According to ML-DFT-r2SCAN, Sc2GeO5 [Pnma] has a G of 80 GPa.
At the ML-DFT-r2SCAN level, AlW₂NiZr₃Mg₂ [#38] shows an E_form of -0.13 eV per atom.